Neural-network predictions for real and hypothetical materials:

Crystal; Functional; Remark; Result
NdNbO4(010) with a Ga4GeO8(001) overlayer; ML-r2SCAN+rVV10 with HSE06 band edges; 4f levels left out; VBO (Ga4GeO8 − NdNbO4) -0.14 eV
HoNiSb(110) with a LaYO3(001) overlayer; ML-r2SCAN+rVV10 with HSE06 band edges; 4f levels left out; VBO (LaYO3 − HoNiSb) -3.39 eV
MgS(100) with an AgLaOS(001) overlayer; ML-r2SCAN+rVV10 with HSE06 band edges; -; VBO (AgLaOS − MgS) 1.38 eV
Fm-3m KI(110) on P-3m1 CaI2(0001); ML-r2SCAN+rVV10 with HSE06 band edges; -; VBO (KI − CaI2) 0.84 eV
CuGaS2(101) with a rhombohedral BaTiO3(11-20) overlayer; ML-r2SCAN+rVV10 with HSE06 band edges; -; VBO (BaTiO3 − CuGaS2) -2.59 eV
Pm-3m TlCl(110) on I4/mmm Ba4Sb2O(101); ML-r2SCAN+rVV10 with HSE06 band edges; -; VBO (TlCl − Ba4Sb2O) -2.20 eV
SrMg2As2(0001) with a Sr2ZnN2(110) overlayer; ML-r2SCAN+rVV10 with HSE06 band edges; -; VBO (Sr2ZnN2 − SrMg2As2) -0.87 eV
PbZrO3(100) with a K2Se(111) overlayer, lattice match 3; ML-r2SCAN+rVV10 with HSE06 band edges; -; VBO (K2Se − PbZrO3) 0.62 eV
Ba2ZrO4(001) with a LaLuO3(100) overlayer; ML-r2SCAN+rVV10 with HSE06 band edges; -; VBO (LaLuO3 − Ba2ZrO4) -0.27 eV
cubic CuI(110) with a BeS(110) overlayer; ML-r2SCAN+rVV10 with HSE06 band edges; -; VBO (BeS − CuI) -1.67 eV
MgTiO3(0001) with a RbTbSe2(0001) overlayer, lattice match 2; ML-r2SCAN+rVV10 with HSE06 band edges; 4f levels left out; VBO (RbTbSe2 − MgTiO3) 3.32 eV
Bi2TeO6(010) with a Bi2OS2(001) overlayer; ML-r2SCAN+rVV10 with HSE06 band edges; -; VBO (Bi2OS2 − Bi2TeO6) 1.80 eV